A fitted model's guesses for possibly hypothetical materials (not simulated directly).

[ML-DFT (r2SCAN)] SrLaAlS4 in Cmcm: c-axis hole mass mh,c = 0.75 m0
[ML-r²SCAN+U] NiRh2F12 in P-1: ∂Eg/∂p = -15 meV/GPa
[ML-DFT (r2SCAN)] RaGe2NbN5 in P2_1: cohesive energy Ec = 5.01 eV per atom
[ML-r²SCAN shifted to the HSE06 gap] Cu5SnO4(MnO3)2 in P2_1/c: estimated onset–gap separation (E_onset − E_gap) = 0.115 eV
[ML-DFT (r2SCAN)] Sc6Ir2In in Immm: abs. cross section per particle volume (small sphere in water, 700–1350 nm) = 4.97 μm²/μm³
[ML-DFT (r2SCAN)] SrPdZr2 in Cmcm: reflectivity at 450 nm = 49.4 %
[ML-DFT (r2SCAN)] MgMo15Si16 in Fm-3m: magnetization M = 0.000 μ_B/atom
[ML-DFT (r2SCAN)] LaHfNb2Se4 in R3m: Debye sound velocity vD = 2.91 km/s
[ML-r²SCAN+rVV10] Mn3CrSe6 in R-3: bare intraband plasma frequency ħω_p = 2.11 eV
[ML-r²SCAN+rVV10] PtHfTeSe6 in P2/m, at 300 K: lattice thermal diffusivity (D_lat) = 2.76 mm²/s
[ML-DFT (r2SCAN)] LuAl(BiO3)2 in R-3: density = 9.6 g/cm^3
[ML-r²SCAN with HSE06 band edges] Zn4O3S in R3m, interstitial S (S_i), in the growth regime where the defect forms most readily (remark: further charges may be stable): defect formation energy at the valence band maximum (q = +2) = 2.33 eV